Estimated by a model fitted to DFT

formula	functional	remark	interfacial work of separation [J/m2]
rhenium(0001)/vanadium nitride (001)	surrogate r2SCAN+rVV10	this method has passed no lab check, and failed one on pairs that react	2.6
zinc diselenide (110)/cubic zirconia(110) stack	surrogate r2SCAN+rVV10	-	0.8
nickel monoaluminide (110)/nickel germanide (111)	surrogate r2SCAN+rVV10	this method has passed no lab check, and failed one on pairs that react	2.6
P4/mmm PdHg(101) on P41212 SiO2(100)	surrogate r2SCAN+rVV10	this method failed a lab check: work of separation	1.4
P63/mmc Ti2GaC(0001) on I4/mmm WSi2(110)	surrogate r2SCAN+rVV10	-	5
tungsten monoboride (112)/calcium chloride (110) stack	surrogate r2SCAN+rVV10	this method failed a lab check: work of separation	0.6
Pnma LaRhO3(001) on F-43m BP(110)	surrogate r2SCAN+rVV10	-	3.1
scandium trialuminide (110)/terbium nitride (100) stack	surrogate r2SCAN+rVV10	this method failed a lab check: work of separation	1.7
hafnium tritelluride (001)/molybdenum phosphide (10-11) stack	surrogate r2SCAN+rVV10	-	1.4
lanthanum monosulfide (100)/LiAlGe(110) stack	surrogate r2SCAN+rVV10	this method failed a lab check: work of separation	1.2
yttrium tetraboride (100)/rubidium hexachloroplatinate (111) stack	surrogate r2SCAN+rVV10	this method failed a lab check: work of separation	1.1
LiPd(0001)/gold(110) stack	surrogate r2SCAN+rVV10	-	3